{"compound": "Br₄Cs₂Zn", "space_group": "Pnma, orthorhombic", "system": "(001) slab, from the bulk band edges", "method": "ML-hybrid DFT (HSE06)", "valence band maximum below the vacuum level [eV]": 6.71}
{"compound": "Bi₂Ge₁₄IrOs₁₄Th₇", "space_group": "P3m1, trigonal", "method": "ML-DFT (r2SCAN)", "estimated VBM–CBM gap [eV]": 0.00}
{"compound": "amorphous Sb21Si58S21", "method": "ML-DFT (r2SCAN)", "remark": "a learned potential made the glass", "low-frequency dielectric constant": 15.2}
{"compound": "film of MgTa₂O₆(100) (P4₂/mnm) on Te₂SO₇(010) (Pmn2₁)", "method": "ML-r2SCAN+rVV10 with HSE06 band edges", "barrier height for holes going from MgTa₂O₆ to Te₂SO₇ [eV]": 1.42}
{"compound": "Pt2Ge on 6H-SiC(0001)", "method": "ML-DFT (r2SCAN)", "interfacial energy per unit area (γ_int) [J/m^2]": 0.56}
{"compound": "ZrO₂–Tc₃Zr interface", "method": "ML-DFT (r2SCAN)", "remark": "a learned potential made the glass; this method failed a lab check", "effective work function [eV]": 3.98}
{"compound": "two-layer CoSb₂O₃Cl₂ slab", "method": "ML-r2SCAN+rVV10", "remark": "this method failed a lab check", "W_sep [J/m^2]": 0.301}
{"compound": "Ni(111)/Mg-terminated KMgF₃(001) stack", "method": "ML-r2SCAN+rVV10 with HSE06 band edges", "n-type barrier height [eV]": 4.71}
{"compound": "CuH13C6N14", "space_group": "P21", "method": "ML-r2SCAN+rVV10 and HSE06", "ε_inf": 2.78}
{"compound": "Cr₄NaO₈", "space_group": "I4/m, tetragonal", "method": "ML-DFT (r2SCAN)", "plasma frequency [eV]": 1.02}
{"compound": "Sr2(Se2O5)(SeO3)", "space_group": "P-1", "method": "ML-DFT (r2SCAN)", "ε_inf": 2.98}
{"compound": "Li2MgGaF7", "space_group": "P-1", "method": "ML-r2SCAN+U", "effective mass of electrons [m_0]": 0.65}
{"compound": "Be3YFeO6", "space_group": "R-3c", "system": "(11-20) surface, from the bulk band edges", "method": "ML-r2SCAN+U", "valence band maximum below the vacuum level [eV]": 5.94}
{"compound": "Cl₂H₁₀N₂O₁₈", "space_group": "P2₁/c, monoclinic", "method": "ML-r2SCAN+rVV10", "ΔE_f [eV atom⁻¹]": -0.66}
{"compound": "As₇Fe₁₂Ge₂", "space_group": "P6̄, hexagonal", "method": "ML-DFT (r2SCAN)", "bulk elastic modulus [GPa]": 95}
{"compound": "Al₂Ge₂O₇", "space_group": "P2₁/c, monoclinic", "system": "(100) slab, from the bulk band edges", "method": "ML-hybrid DFT (HSE06)", "valence band maximum below the vacuum level [eV]": 9.93}
{"compound": "HfO₄Sn", "space_group": "Cmmm, orthorhombic", "system": "Hᵢ defect", "method": "ML-hybrid DFT (HSE06)", "remark": "further charges may be stable", "transition level ε(0/+) measured from the VBM [eV]": 4.04}
{"compound": "Ta9Nb3Tl3BiCl4", "space_group": "P1", "system": "(1-10) surface", "method": "ML-DFT (r2SCAN)", "specific surface energy [J/m^2]": 0.48}
{"compound": "a-Al-Ti-B-O (cation ratio Al:Ti:B = 35:34:31)", "method": "ML-r2SCAN with HSE06's shift", "remark": "a learned potential made the glass; this method failed a lab check", "estimated Tauc bandgap E_g [eV]": 4.27}
{"compound": "Cr(100)/1L-MoSi₂N₄ junction", "method": "ML-r2SCAN+rVV10 with HSE06 band edges", "remark": "this method failed a lab check", "n-type barrier height [eV]": -0.03}
{"compound": "NbVO4F2", "space_group": "Pna21", "system": "(010) surface", "method": "ML-r2SCAN+rVV10", "specific surface energy [J/m^2]": 0.48}
{"compound": "As₄AuSr₂Zr", "space_group": "P2/m, monoclinic", "method": "ML-DFT (r2SCAN)", "bulk elastic modulus [GPa]": 67}
{"compound": "SiGe(110) contacted by Ta₂AlC", "method": "ML-r2SCAN with HSE06 band edges", "remark": "this method failed a lab check", "n-type barrier height [eV]": 0.46}
{"compound": "Bi₀.₅La₀.₅AlO₃/PbTiO₃ grown on LSAT(001)", "method": "an ML model of a dielectric-dependent hybrid + spin-orbit coupling", "remark": "this method failed a lab check", "barrier height for electrons going from La₀.₅Bi₀.₅AlO₃ to PbTiO₃ [eV]": -0.89}
{"compound": "Al₄LaSc", "space_group": "R3̄m, rhombohedral", "system": "(101̄4) slab", "method": "ML-RPBE", "energy of adsorption of CH₃ (GGA-RPBE) [eV]": 0.37}
{"compound": "AlAuMg₂", "space_group": "P6₃/mmc, hexagonal", "system": "(202̄1) slab", "method": "ML-DFT (r2SCAN)", "specific surface energy [J/m^2]": 1.02}
{"compound": "O₃₂Si₇SnZr₈", "space_group": "I4̄, tetragonal", "method": "ML-hybrid DFT (HSE06)", "estimated VBM–CBM gap [eV]": 5.74}
{"compound": "amorphous B72Li21Si7 oxide", "method": "ML-r2SCAN with HSE06's shift", "remark": "a learned potential made the glass; this method failed a lab check", "estimated Tauc bandgap E_g [eV]": 7.56}
{"compound": "Mn5Tl5Te4Se6O40", "space_group": "P63/mmc", "method": "ML-r2SCAN+U", "estimated VBM–CBM gap [eV]": 1.97}
{"compound": "TaB₂(0001) (P6/mmm)/ZnSb₂O₆(101) (P4₂/mnm) contact", "method": "ML-r2SCAN+rVV10 with HSE06 band edges", "remark": "this method failed a lab check", "n-type barrier height [eV]": -0.44}
{"compound": "BiNaTe₂", "space_group": "C2/c, monoclinic", "system": "(110) slab", "method": "ML-DFT (r2SCAN)", "specific surface energy [J/m^2]": 0.23}
{"compound": "AgK₂NbS₄", "space_group": "Fddd, orthorhombic", "system": "Nb_Ag defect", "method": "ML-hybrid DFT (HSE06)", "remark": "further charges may be stable", "transition level ε(−/0) measured from the VBM [eV]": 2.94}